Approximate values from a learned model (not simulated directly)

We ran ML-r²SCAN+rVV10 with HSE06 band edges on tetragonal Si3Ge (112) [diamond structure (110)]/tetragonal AgGaS2 (110) and found that its hole barrier from Si3Ge into AgGaS2 is 1.40 eV.
When Mn4Sc4Cu4GeIn3 (#65) is calculated with ML-r²SCAN, the heat of formation is -0.31 eV atom⁻¹.
When a film of CoOs on a-ZrO2 is calculated with ML-r²SCAN (remark: a learned potential made the glass), the unrelaxed W_sep is 2.33 J/m².
We ran ML-r²SCAN+rVV10 with HSE06 band edges on hexagonal SrAs (10-10)/monoclinic La2Si2O7 (011) and found that its hole barrier from SrAs into La2Si2O7 is 3.92 eV.
We ran ML-r²SCAN on the (110) surface of Sm5TlSi2 (I4/mcm) and found that its surface energy σ is 1.14 J/m².
We ran ML-r²SCAN on the (1 0 0) surface plane of Ga2Si3O8 (#2) and found that its E_vac − E_VBM is 6.76 eV.
We ran ML-HSE on the (11-22) surface of CsNb6I11 (P6322) (from the bulk band edges) and found that its E_vac − E_VBM is 4.73 eV.
We ran ML-r²SCAN+rVV10 with HSE06 band edges on Ti (0001) bonded to LaPO4 (001) and found that its φBn is 2.37 eV.
We ran ML-r²SCAN on La2Fe2Co15 (#166) and found that its Drude plasma energy ħΩ_p is 3.20 eV.
We ran ML-r²SCAN+rVV10 on Ge at infinite dilution in Bi-II and found that its dissolution energy from the elemental solute is 0.54 eV.
We ran ML-r²SCAN on a learned potential's paths on Sr vacancy hopping in Sr2Pd2Ga (#43) (path: the easiest) and found that its migration barrier is 0.53 eV.
When melt-quenched amorphous 90.4HfO2·6.4Ta2O5·3.2TiO2 is calculated with ML-r²SCAN with HSE06's shift (remark: a learned potential made the glass; this method failed a lab check), the predicted Tauc optical gap is 4.79 eV.
We ran ML-r²SCAN on Sr5(ScO4)3Br (#176) and found that its electron effective mass is 2.13 mₑ.
We ran ML-r²SCAN on Sn at infinite dilution in Cu (#213) and found that its dissolution energy from the elemental solute is 0.50 eV.
We ran ML-r²SCAN+rVV10 on SiS (#53) (temp. 300 K) and found that its lattice contribution to thermal conductivity in the isotopically pure limit is 12.8 W/m·K.
We ran an ML model of a dielectric-dependent hybrid + spin-orbit coupling on the junction between Na0.5Ag0.5NbO3 and Ca0.5Pb0.5SnO3, pseudomorphic on Na0.5Ag0.5NbO3(001) (remark: this method failed a lab check) and found that its electron barrier from Na0.5Ag0.5NbO3 into Ca0.5Pb0.5SnO3 is 1.22 eV.
We ran ML-r²SCAN+U+rVV10 on the (0001) surface plane of K3Na8Fe(NO3)2(SO4)6·6H2O (#148) and found that its E_vac − E_VBM is 5.86 eV.
When Li3Zn2 (#166) is calculated with ML-r²SCAN, the intrinsic resistivity at 300 K is 10.7 μΩ cm.
When a Ti3Rh5 contact on AlGaAs2 (001) is calculated with ML-r²SCAN, the interfacial energy σ is 0.87 J/m².
We ran an ML model of a learned potential on melt-quenched amorphous 33.3Al2O3·45SiO2·21.7Y2O3 and found that its mass density ρm is 3.43 g cm⁻³.
When LiSi2P3 (#9) is calculated with ML-r²SCAN+rVV10, the predicted energy band gap is 1.09 eV.
When P-6m2 MoP(0001) on F-43m AlP(111)A is calculated with ML-r²SCAN+rVV10 with HSE06 band edges (remark: this method failed a lab check), the φBn is 0.70 eV.
When the junction between β-Al0.75In0.5Ga0.75O3 and β-(Al0.375Ga0.625)2O3, pseudomorphic on β-Al0.5In0.25Ga1.25O3(001) is calculated with an ML model of a dielectric-dependent hybrid + spin-orbit coupling (remark: this method failed a lab check), the hole barrier from β-Al0.75In0.5Ga0.75O3 into β-Al0.75Ga1.25O3 is 0.14 eV.
We ran ML-r²SCAN+rVV10 on AgMg (110) bonded to LaInO3 (100) (remark: this method failed a lab check) and found that its interfacial work of separation is 1.63 J/m².